Estimates for ideal, clean interfaces

KErS2(10-14) with an In(101) overlayer / ML-estimated r²SCAN+rVV10 (remark: this method failed a lab check: work of separation) / separation work: 0.6 J m-2
CuPd(110) on VB(101) (CrB structure) / ML-estimated r²SCAN+rVV10 (remark: this method has passed no lab check, and failed one on pairs that react) / ideal work of separation (W_sep): 3.79 J m-2
Ti(10-11) with a LiPd(10-11) overlayer / ML-estimated r²SCAN+rVV10 / separation work: 3.3 J m-2
CoF2(100) with a Cu2ZnSiS4(110) overlayer / ML-estimated r²SCAN+rVV10 / separation work: 0.37 J m-2
V2AlC(0001) with a Ti3Al(0001) overlayer / ML-estimated r²SCAN+rVV10 / separation work: 5.25 J m-2
NdGa2(10-12) with a HoS(100) overlayer / ML-estimated r²SCAN+rVV10 / separation work: 1.39 J m-2
CuAu(101) in contact with HfO2(100) (polar orthorhombic hafnia type) / ML-estimated r²SCAN+rVV10 (remark: this method failed a lab check: a work of adhesion's change between two substrates) / ideal work of separation (W_sep): 0.9 J m-2
Pt2B(10-10) with an YZn(111) overlayer / ML-estimated r²SCAN+rVV10 / separation work: 3.8 J m-2